Estimated by a model fitted to DFT

| compound | functional | remark | W_sep [J/m²] |
|---|---|---|---|
| rhombohedral PdCoO2(0001) covered by D03 LaMg3(110) | ML-r²SCAN+rVV10 | - | 4.9 |
| cubic SrO(100) covered by chalcopyrite AgInTe2(110) | ML-r²SCAN+rVV10 | - | 0.4 |
| rhombohedral FeBO3(10-11) covered by rhombohedral Al2O3(01-12) | ML-r²SCAN+rVV10 | - | 1.5 |
| orthorhombic Nb2B3(010) covered by AlB2-type YbSi2(11-21) | ML-r²SCAN+rVV10 | - | 3.4 |
| hexagonal perovskite Ba5Nb4O15(0001) covered by rhombohedral Pt3Te4(0001) | ML-r²SCAN+rVV10 | this method failed a lab check: work of separation | 0.4 |
| Fm-3m Al(100) on Pnna SnWO4(010) | ML-r²SCAN+rVV10 | this method failed a lab check: work of separation | 0.4 |
| orthorhombic InGaN2(010) [wurtzite (10-10)] covered by orthorhombic PtSi(011) | ML-r²SCAN+rVV10 | this method failed a lab check: work of separation | 3.4 |
| Mg(0001) on ThO2(111) (fluorite structure) | ML-r²SCAN+rVV10 | this method failed a lab check: a work of adhesion's change between two substrates | 0.5 |
| cation-ordered rock-salt Li3NbO4(110) covered by orthorhombic LaRh(010) | ML-r²SCAN+rVV10 | this method failed a lab check: work of separation | 1 |
| hexagonal PrBr3(10-10) covered by cubic Ge(111) | ML-r²SCAN+rVV10 | - | 0.4 |
| body-centered tetragonal In(101) covered by orthorhombic PdSi(111) | ML-r²SCAN+rVV10 | - | 1.8 |
| cubic BaZrO3(100) covered by tetragonal BiOF(001) | ML-r²SCAN+rVV10 | - | 0.9 |
| Ir(111) on MoO2(100) (tugarinovite structure) | ML-r²SCAN+rVV10 | this method has passed no lab check, and failed one on pairs that react | 1.8 |
| R-3m TlErS2(0001) on R-3m RbTmS2(0001) | ML-r²SCAN+rVV10 | - | 0.8 |
| hexagonal InGaO3(0001) covered by cubic SrMg(111) | ML-r²SCAN+rVV10 | this method failed a lab check: work of separation | 2.6 |
| tetragonal PtS(001) covered by trigonal CaMg2N2(10-11) | ML-r²SCAN+rVV10 | - | 0.6 |
| bcc Li(100) covered by hexagonal NiAs(10-10) | ML-r²SCAN+rVV10 | - | 2.3 |
| tetragonal W5Si3(110) covered by cubic YZn(100) | ML-r²SCAN+rVV10 | - | 3.5 |
| zinc-blende ZnTe(111)B covered by trigonal Ti2O(0001) | ML-r²SCAN+rVV10 | this method failed a lab check: work of separation | 2.3 |
| cubic MgAl2O4(110) covered by cubic ScPt3(110) | ML-r²SCAN+rVV10 | this method failed a lab check: work of separation | 1.8 |
| Pm-3m Ti3InN(100) on I4/mmm WSi2(101) | ML-r²SCAN+rVV10 | - | 3.5 |
| P213 PtAl(110) on Fm-3m NiSi2(110) | ML-r²SCAN+rVV10 | - | 2.8 |
| tetragonal PbClF(001) covered by cubic LaCd(110) | ML-r²SCAN+rVV10 | this method failed a lab check: work of separation | 1.1 |
| P63/mmc RhTe(10-11) on P63/mmc Sr(0001) | ML-r²SCAN+rVV10 | - | 2.2 |